Surrogate-model predictions for real and hypothetical materials.

[ML-r2SCAN] amorphous P35Zr33Ta32 (remark: a learned potential made the glass): density = 9.1 g/cm³
[ML-r2SCAN] NiRhSi (space group P4/nmm): formation energy = -0.7 eV per atom
[ML-HSE06] amorphous (Al₂O₃)₀.₃₆₈(SiO₂)₀.₄₉₆(Sc₂O₃)₀.₁₃₅ (remark: a learned potential made the glass): estimated gap with tail states = 5.6 eV
[ML-HSE06 + SOC] junction between MgSe and Al₀.₅In₀.₅P, coherently strained to (001)-oriented Si₀.₂₅Ge₀.₇₅ (remark: this method failed a lab check): hole barrier from the first layer into the second = -1.1 eV
[ML-r2SCAN] largely disordered BeZr/Al₂O₃ interface, interfacial oxygen 4.5 nm⁻² (remark: a learned potential made the glass): unrelaxed work of separation = 3.0 J/m²
[ML-r2SCAN] orthorhombic Pd₆La₅Ca (space group Immm): plasma frequency = 4.4 eV
[ML-r2SCAN and HSE06] orthorhombic CaCuCO₃F₂ (space group Pbcm): electronic permittivity = 2.7
[ML-r2SCAN+rVV10] amorphous (HfO₂)₀.₈₄(Al₂O₃)₀.₀₆₄(MgO)₀.₀₉₆ (remark: a learned potential made the glass): density = 8.6 g/cm³
[ML-r2SCAN+rVV10 with HSE06 band edges] cubic BeS(110)/trigonal CaMg₂As₂(101̄1): valence offset (film less substrate) = -2.6 eV
[ML-HSE06 + SOC] junction between GaN and Mg₀.₁₈₇₅Cd₀.₀₆₂₅Zn₀.₇₅O, coherently strained to (0001)-oriented GaN (remark: this method failed a lab check): electron barrier from the first layer into the second = -0.3 eV
[ML-r2SCAN] monoclinic HgTl₂Cl₈ (space group C2/m): bulk modulus = 12 GPa
[ML-r2SCAN+rVV10] orthorhombic PaLi₂Se₃ (space group Immm), neutral Va(Li), Li-rich: formation energy = 1.7 eV
[ML-r2SCAN] a-SiO₂/a-HfO₂ interface with Yb–B oxide interlayer (cation ratio 75:25) (remark: a learned potential made the glass; this method failed a lab check; the HfO2 is largely crystalline): threshold shift = -0.23 V
[ML-r2SCAN, quasi-harmonic to first order] tetragonal Pb₂OF₂ (space group P4₂/nmc): mean linear thermal expansion at 300 K by r2SCAN = 19 10⁻⁶/K
[ML-r2SCAN] Mg12TeIr2Rh2Au (space group Cmcm): bulk modulus = 74 GPa
[ML-r2SCAN+rVV10] film of Ti(0001) on Ta-terminated Ta₂N(0001) (remark: this method failed a lab check): work of separation = 5.2 J/m²
[ML-r2SCAN] tetragonal Ni₄Y₃Ca (space group P4/mmm): plasma frequency = 4.9 eV
[ML-r2SCAN] Ir in Ti at 450 K: free energy of segregation to grain boundaries = -0.5 eV
[ML-r2SCAN] monoclinic AlCa₃Si₃ (space group C2/m): resistivity at 300 K = 70 μΩ cm
[ML-r2SCAN] monoclinic GdSeF (space group Cc): mean electron effective mass = 2.1 electron masses
[ML-r2SCAN] Si2BP (space group I-42d): static dielectric constant = 12
[ML-r2SCAN+rVV10] Mo(110) on YF3(111) (β-YF3 structure) (remark: this method failed a lab check): work of separation = 0.9 J/m²
[ML-r2SCAN] hexagonal GaIn₃V₇Ta₄C₇ (space group P6₃/mmc): shear modulus = 118 GPa
[ML-r2SCAN] Dy5Zn4Ga (space group P4/mmm): plasma frequency = 3.6 eV
[ML-r2SCAN+rVV10 with HSE06 band edges] P4/nmm LaSF(001) on Pm-3m SrTiO3(100), fit 2: valence offset (film less substrate) = 0.1 eV
[ML-r2SCAN+rVV10] film of Mo(110) on MoSi₂(101) (remark: this method failed a lab check): work of separation = 4.6 J/m²
[ML-r2SCAN with HSE06 band edges] tetragonal GaHg₂AgS₄ (space group I4̄2m), Si(Ga) (remark: further charges may be stable): transition level above valence band (+1/0) = 1.2 eV
[ML-r2SCAN] monoclinic Rh₂Ga₅La₂Li₄Ba₃ (space group P2₁/c): plasma frequency = 2.0 eV
[ML-r2SCAN+rVV10 with HSE06 band edges] rhombohedral RbLuO₂(0001)/rhombohedral Bi₂Se₃(0001), fit 2: valence offset (film less substrate) = 0.5 eV
[ML-r2SCAN+rVV10] CsKI2 (space group Fd-3m): shear modulus = 5 GPa
[ML-r2SCAN] (101)-oriented tetragonal AlGa₆Mg surface (space group P4/mmm): work function = 4.1 eV
[ML-r2SCAN+rVV10 with HSE06 band edges] 1L-h-BN on a Ta(111) electrode (remark: this method failed a lab check): electron barrier = 1.5 eV